Surrogate-model predictions

Q: What does surrogate DFT-HSE06 give for the Se_O–V_Hf complex in monoclinic hafnium oxide?
A: The binding energy of the complex for EF at the CBM (isolated defects minus complex) is 1.85 eV.

Task: estimate the ML-DFT-HSE06 result for the Al_Si–Zn_C complex in 4H-silicon carbide.
Answer: binding energy of the complex for (Al_Si-Zn_C)[−] formed from Al_Si[−] + Zn_C[0] (isolated defects minus complex) 0.46 eV

Q: What does ML-estimated DFT-HSE06 give for F on Ge's site next to P on Ge's site in diamond-cubic Ge in Fd-3m?
A: The binding energy of the complex for EF at the CBM (isolated defects minus complex) is 1.36 eV.

Task: estimate the estimated DFT-HSE06 result for the V_O–Na_i complex in alpha-quartz germanium dioxide.
Answer: binding energy of the complex for neutral defects (isolated defects minus complex) 0.56 eV

Task: estimate the estimated DFT-HSE06 result for the S_N–Be_i complex in wurtzite gallium nitride in #186.
Answer: binding energy of the complex for EF at the CBM (isolated defects minus complex) -0.38 eV

Task: estimate the ML-predicted DFT-HSE06 result for Au on C's site next to interstitial H in C in Fd-3m.
Answer: binding energy of the complex for (Au_C-H_i)[−] formed from Au_C[−] + H_i[0] (isolated defects minus complex) 2.89 eV

Task: estimate the estimated DFT-HSE06 result for the Nb_Zr–Cu_i complex in m-zirconia.
Answer: binding energy of the complex for (Nb_Zr-Cu_i)[+] formed from Nb_Zr[0] + Cu_i[+] (isolated defects minus complex) 0.31 eV

Task: estimate the ML-DFT-HSE06 result for Sb on In's site next to interstitial Na in InGaZnO4 in P2/m (an ordered alloy).
Answer: binding energy of the complex for (Sb_In-Na_i)[+] formed from Sb_In[2+] + Na_i[+] + 2 e⁻ (isolated defects minus complex) -0.63 eV

Task: estimate the surrogate DFT-HSE06 result for the Fe_Si–Cu_i complex in silicon-I.
Answer: binding energy of the complex for neutral defects (isolated defects minus complex) 0.57 eV

Task: estimate the estimated DFT-HSE06 result for Y on In's site next to a vacancy of In in zinc-blende InP in F-43m.
Answer: binding energy of the complex for (Y_In-V_In)[−] formed from Y_In[0] + V_In[−] (isolated defects minus complex) 0.25 eV

Task: estimate the estimated DFT-HSE06 result for the boron vacancy complexed with a vanadium interstitial defect in h-boron nitride.
Answer: binding energy of the complex for (V_B-vanadium_i)[+] formed from V_B[−] + vanadium_i[2+] (isolated defects minus complex) 5.82 eV

Task: estimate the ML-estimated DFT-HSE06 result for the P_As–V_As complex in zincblende gallium arsenide.
Answer: binding energy of the complex for (P_As-V_As)[+] formed from P_As[0] + V_As[+] (isolated defects minus complex) 0.14 eV

Task: estimate the ML-estimated DFT-HSE06 result for the Ba_Mg–F_O complex in MgO (magnesium oxide) in #225.
Answer: binding energy of the complex for (Ba_Mg-F_O)[+] formed from Ba_Mg[0] + F_O[+] (isolated defects minus complex) 0.33 eV

Q: What does ML-DFT-HSE06 give for the Pd_Ge–O_i complex in zincblende Si0.5Ge0.5 (alloy with ordered site occupancy)?
A: The binding energy of the complex for (Pd_Ge-O_i)[−] formed from Pd_Ge[−] + O_i[0] (isolated defects minus complex) is 0.52 eV.

Task: estimate the ML-estimated DFT-HSE06 result for the Mg_Cu–Sb_Cu complex in cuprite (cuprous oxide).
Answer: binding energy of the complex for (Mg_Cu-Sb_Cu)[0] formed from Mg_Cu[0] + Sb_Cu[0] (isolated defects minus complex) 0.39 eV

Q: What does ML-predicted DFT-HSE06 give for the Be_Al–Fe_Al complex in alpha-alumina?
A: The binding energy of the complex for (Be_Al-Fe_Al)[2−] formed from Be_Al[−] + Fe_Al[−] (isolated defects minus complex) is -0.3 eV.